Neural-network predictions for possibly hypothetical materials:

According to ML-DFT (r2SCAN), the GeSCl2 (001) surface (space group Pnna) has a surface energy γ of 0.03 J/m2.

According to ML-r²SCAN+rVV10, the CdLiFrS2 (116) surface (space group I-4m2) has a surface energy γ of 0.51 J/m2.

According to ML-DFT (r2SCAN), the Hf2Na3KO6 (115) surface (space group Fddd) has a surface energy γ of 0.79 J/m2.

According to ML-DFT (r2SCAN), the (201) surface of SrY15Si16 (space group Cmm2) has a surface energy γ of 1.08 J/m2.

At the ML-DFT (r2SCAN) level, the (30-31) surface of PbO (lead monoxide) (space group P-62m) shows a surface energy γ of 0.16 J/m2.

According to ML-DFT (r2SCAN), the SnAlGaBaO6 (221) surface (space group F-43m) has a surface energy γ of 1.08 J/m2.

At the ML-DFT (r2SCAN) level, the Sn3PdCa (100) surface (space group I4mm) shows a surface energy γ of 0.52 J/m2.

According to ML-r²SCAN+rVV10, the SnCd30Se22S10 (201) surface (space group Cm) has a surface energy γ of 0.52 J/m2.

At the ML-DFT (r2SCAN) level, the Ru2Ba10O13 (021) surface (space group Cmmm) shows a surface energy γ of 0.58 J/m2.

According to ML-DFT (r2SCAN), the Pd4GeP (101) surface (space group Pnma) has a surface energy γ of 1.14 J/m2.

According to ML-DFT (r2SCAN), the Au7Ca2Si3 (001) surface (space group P2/m) has a surface energy γ of 0.82 J/m2.

At the ML-DFT (r2SCAN) level, the VRe2B2 (211) surface (space group P4/mbm) shows a surface energy γ of 3.21 J/m2.

According to ML-r²SCAN+rVV10, the InRbCl2F2 (110) surface (space group P4/mmm) has a surface energy γ of 0.31 J/m2.

According to ML-DFT (r2SCAN), the Nb5SnS8 (100) surface (space group P2_1/m) has a surface energy γ of 0.25 J/m2.

At the ML-DFT (r2SCAN) level, the Rh9In2Er (10-14) surface (space group R-3m) shows a surface energy γ of 1.85 J/m2.

According to ML-r²SCAN+rVV10, the Mn3CuLiTe4 (110) surface (space group Pna2_1) has a surface energy γ of 0.43 J/m2.